tetragonal HgAg2SiS4 (space group I-42m), mercury-site lithium by ML-HSE06 (remark: further charges may be stable) → acceptor level (1-/0) above Ev 0.05 eV
rhombohedral Zn3BN3 (space group R3c), native nitrogen interstitial by ML-r²SCAN with HSE06 band edges (remark: further charges may be stable) → acceptor level (1-/0) above Ev 1.35 eV
orthorhombic MgGeO3 (space group Cmcm), oxygen-site nitrogen by ML-r²SCAN with HSE06 band edges (remark: further charges may be stable) → acceptor level (1-/0) above Ev 2.70 eV
Mg2SiS4 (space group Pnma), S on Si's site by ML-r²SCAN with HSE06 band edges (remark: further charges may be stable) → acceptor level (1-/0) above Ev 2.25 eV
Cu2MgSiSe4 (space group Pmn21), Si on Mg's site by ML-r²SCAN with HSE06 band edges (remark: further charges may be stable) → acceptor level (1-/0) above Ev 1.86 eV
monoclinic ordered Sn0.75Ge0.25Se (space group Pm), selenium-site antimony by ML-HSE06 (remark: further charges may be stable) → acceptor level (1-/0) above Ev 0.05 eV
monoclinic ScLi3F6 (space group P21/c), fluorine-site vacancy by ML-HSE06 (remark: further charges may be stable) → acceptor level (1-/0) above Ev 8.69 eV
rhombohedral LaAgO2 (space group R-3m), native lanthanum interstitial by ML-r²SCAN with HSE06 band edges (remark: further charges may be stable) → acceptor level (1-/0) above Ev 3.19 eV
cubic ordered Cd0.75Zn0.25Te (space group P-43m), cadmium-site lithium by ML-HSE06 (remark: further charges may be stable) → acceptor level (1-/0) above Ev 0.06 eV
tetragonal ZnCs3H5 (space group I4/mcm), cesium-site vacancy by ML-r²SCAN with HSE06 band edges (remark: further charges may be stable) → acceptor level (1-/0) above Ev 0.88 eV
rhombohedral ordered Cd0.5Zn0.5Te (space group R3m), cadmium-site neodymium by ML-HSE06 (remark: further charges may be stable; 4f levels left out) → acceptor level (1-/0) above Ev 1.81 eV
tetragonal In2Ba4Te2S5 (space group P4/mbm), indium-site cobalt by ML-HSE06 (remark: further charges may be stable) → acceptor level (1-/0) above Ev 0.60 eV
monoclinic Ta2O5 (space group C2/c), tantalum-site cobalt by ML-r²SCAN with HSE06 band edges (remark: further charges may be stable) → acceptor level (1-/0) above Ev 1.20 eV
Al2GeSe (space group P-4m2), interstitial Se by ML-HSE06 (remark: further charges may be stable) → acceptor level (1-/0) above Ev 1.02 eV
monoclinic TiO2 (space group P21/c), titanium-site aluminum by ML-HSE06 (remark: further charges may be stable) → acceptor level (1-/0) above Ev 0.58 eV
tetragonal Cd2OSe (space group I-42d), oxygen-site nitrogen by ML-r²SCAN with HSE06 band edges (remark: further charges may be stable) → acceptor level (1-/0) above Ev 0.73 eV
rhombohedral BaGeF6 (space group R-3m), germanium-site aluminum by ML-HSE06 (remark: further charges may be stable) → acceptor level (1-/0) above Ev 1.55 eV
La3SbO3 (space group C2/m), Sn on Sb's site by ML-DD-RSH-CAM (remark: further charges may be stable) → acceptor level (1-/0) above Ev 0.21 eV
hexagonal CuTb3SiSe7 (space group P63), silicon-site aluminum by ML-r²SCAN with HSE06 band edges (remark: further charges may be stable; 4f levels left out) → acceptor level (1-/0) above Ev 0.12 eV
rhombohedral ordered PbZr0.5Ti0.5O3 (space group R3m), titanium-site aluminum by ML-r²SCAN with HSE06 band edges (remark: further charges may be stable) → acceptor level (1-/0) above Ev 0.38 eV
BaCa5Sb4 (space group P-3m1), Se on Ca's site by ML-HSE06 (remark: further charges may be stable) → acceptor level (1-/0) above Ev 0.66 eV
rhombohedral ZrS2 (space group R-3m), sulfur-site nitrogen by ML-r²SCAN+rVV10 with HSE06 band edges (remark: further charges may be stable) → acceptor level (1-/0) above Ev 0.03 eV
orthorhombic BiMgSr2Sb (space group Cmc21), antimony-site molybdenum by ML-r²SCAN+rVV10 with HSE06 band edges (remark: further charges may be stable) → acceptor level (1-/0) above Ev 0.71 eV
monoclinic Ir2GaBiS6 (space group P21/m), iridium-site vanadium by ML-r²SCAN with HSE06 band edges (remark: further charges may be stable) → acceptor level (1-/0) above Ev 0.93 eV
monoclinic RaO2 (space group C2/c), oxygen-site arsenic by ML-r²SCAN with HSE06 band edges (remark: further charges may be stable) → acceptor level (1-/0) above Ev 2.61 eV
monoclinic Cr2Ag2SbS6 (space group C2/m), antimony-site lithium by ML-HSE06 (remark: further charges may be stable) → acceptor level (1-/0) above Ev 0.21 eV
monoclinic BaAsTe3 (space group P21/c), arsenic-site germanium by ML-r²SCAN+rVV10 with HSE06 band edges (remark: further charges may be stable) → acceptor level (1-/0) above Ev 0.27 eV
triclinic GaC12IF26 (space group P1), gallium-site beryllium by ML-HSE06 (remark: further charges may be stable) → acceptor level (1-/0) above Ev 2.08 eV
tetragonal V2AmGdO8 (space group I-4m2), antisite vanadium on the gadolinium sublattice by ML-HSE06 (remark: further charges may be stable) → acceptor level (1-/0) above Ev 2.29 eV
cubic ordered Ga0.25Al0.75N (space group P-43m), aluminum-site magnesium by ML-r²SCAN with HSE06 band edges (remark: further charges may be stable) → acceptor level (1-/0) above Ev 1.03 eV
orthorhombic PbNO3·H2O (space group Pnma), oxygen-site fluorine by ML-r²SCAN+rVV10 with HSE06 band edges (remark: further charges may be stable) → acceptor level (1-/0) above Ev 2.06 eV
Ba2CaTeO6 (space group Fm-3m), K on Ba's site by ML-DD-RSH-CAM (remark: further charges may be stable) → acceptor level (1-/0) above Ev 1.62 eV